{"formula": "chalcopyrite AgInTe₂ (001)/anti-Ruddlesden–Popper Ca₄Bi₂O (001) junction", "xc": "ML-r2SCAN+rVV10 with HSE06 band edges", "CBO (AgInTe₂ relative to Ca₄Bi₂O) [eV]": -0.83}
{"formula": "zinc-blende ZnTe (111)B/cubic GaP (110) junction", "xc": "ML-r2SCAN+rVV10 with HSE06 band edges", "CBO (ZnTe relative to GaP) [eV]": 0.12}
{"formula": "cubic ZnS (110)/cubic Ge (100) junction", "xc": "ML-r2SCAN+rVV10 with HSE06 band edges", "CBO (ZnS relative to Ge) [eV]": 0.62}
{"formula": "rock-salt CdO (100)/rhombohedral Ba₃Nb₂O₈ (0001) junction", "xc": "ML-r2SCAN+rVV10 with HSE06 band edges", "CBO (CdO relative to Ba₃Nb₂O₈) [eV]": -3.63}
{"formula": "spinel Mg₂GeO₄ (111)/tetragonal InGaSb₂ (100) [zincblende (110)] junction", "xc": "ML-r2SCAN+rVV10 with HSE06 band edges", "CBO (Mg₂GeO₄ relative to InGaSb₂) [eV]": 1.61}
{"formula": "trigonal SrMg₂Sb₂ (0001)/tetragonal Ba₂OTe (001) junction", "xc": "ML-r2SCAN+rVV10 with HSE06 band edges", "CBO (SrMg₂Sb₂ relative to Ba₂OTe) [eV]": 0.15}
{"formula": "hexagonal WS₂ (0001)/tetragonal CuGaS₂ (110) junction", "xc": "ML-r2SCAN+rVV10 with HSE06 band edges", "CBO (WS₂ relative to CuGaS₂) [eV]": -0.13}
{"formula": "6H SiC (0001)B/hexagonal ZnO (101̄0) junction", "xc": "ML-r2SCAN+rVV10 with HSE06 band edges", "CBO (SiC relative to ZnO) [eV]": 1.78}
{"formula": "rhombohedral NaYS₂ (101̄4)/trigonal SrMg₂N₂ (0001) junction", "xc": "ML-r2SCAN+rVV10 with HSE06 band edges", "CBO (NaYS₂ relative to SrMg₂N₂) [eV]": -0.79}
{"formula": "P-3m1 MgBr2(0001) on Fm-3m PbF2(110)", "xc": "ML-r2SCAN+rVV10 with HSE06 band edges", "CBO (MgBr₂ relative to PbF₂) [eV]": -0.73}
{"formula": "trigonal HfSe₂ (0001)/chalcopyrite CaGeN₂ (100) junction", "xc": "ML-r2SCAN+rVV10 with HSE06 band edges", "CBO (HfSe₂ relative to CaGeN₂) [eV]": -2.39}
{"formula": "rhombohedral CdCN₂ (011̄2)/cubic MgTe₂ (100) junction", "xc": "ML-r2SCAN+rVV10 with HSE06 band edges", "CBO (CdCN₂ relative to MgTe₂) [eV]": 0.83}
{"formula": "tetragonal NdOBr (001)/cubic ZnS (110) junction", "xc": "ML-r2SCAN+rVV10 with HSE06 band edges", "remark": "4f levels left out", "CBO (NdOBr relative to ZnS) [eV]": 1.05}
{"formula": "Cmcm CaSO4(010) on Pnma TlAgTe(001)", "xc": "ML-r2SCAN+rVV10 with HSE06 band edges", "CBO (CaSO₄ relative to TlAgTe) [eV]": 3.50}
{"formula": "tetragonal ThOTe (001)/tetragonal GeO₂ (101) junction", "xc": "ML-r2SCAN+rVV10 with HSE06 band edges", "CBO (ThOTe relative to GeO₂) [eV]": -0.27}
{"formula": "P-31m SrSb2O6(10-11) on P63/mmc MoS2(0001)", "xc": "ML-r2SCAN+rVV10 with HSE06 band edges", "CBO (SrSb₂O₆ relative to MoS₂) [eV]": 0.55}
{"formula": "monoclinic Ba₂ZnO₃ (001)/hexagonal ZnO (101̄0) junction", "xc": "ML-r2SCAN+rVV10 with HSE06 band edges", "CBO (Ba₂ZnO₃ relative to ZnO) [eV]": 2.03}
{"formula": "F-43m AlP(110) on Fm-3m NaCl(110), fit 2", "xc": "ML-r2SCAN+rVV10 with HSE06 band edges", "CBO (AlP relative to NaCl) [eV]": -0.90}
{"formula": "half-Heusler HoAuSn (110)/hexagonal InGaO₃ (0001) junction", "xc": "ML-r2SCAN+rVV10 with HSE06 band edges", "remark": "4f levels left out", "CBO (HoAuSn relative to InGaO₃) [eV]": 0.46}
{"formula": "R-3c AlF3(01-12) on Pnma Sb2Se3(100)", "xc": "ML-r2SCAN+rVV10 with HSE06 band edges", "CBO (AlF₃ relative to Sb₂Se₃) [eV]": 2.42}
{"formula": "rhombohedral KHoS₂ (0001)/zinc-blende ZnTe (110) junction", "xc": "ML-r2SCAN+rVV10 with HSE06 band edges", "remark": "4f levels left out", "CBO (KHoS₂ relative to ZnTe) [eV]": 2.72}
{"formula": "Fm-3m SrTe(100) on Pmc21 ScAlN2(010) [wurtzite (10-10)]", "xc": "ML-r2SCAN+rVV10 with HSE06 band edges", "CBO (SrTe relative to ScAlN₂) [eV]": -1.47}
{"formula": "P-3m1 La2O2Se(01-11) on Fd-3m Si(100)", "xc": "ML-r2SCAN+rVV10 with HSE06 band edges", "CBO (La₂O₂Se relative to Si) [eV]": 0.46}
{"formula": "marcasite-type OsSb₂ (110)/cubic BaO (100) junction", "xc": "ML-r2SCAN+rVV10 with HSE06 band edges", "CBO (OsSb₂ relative to BaO) [eV]": -1.96}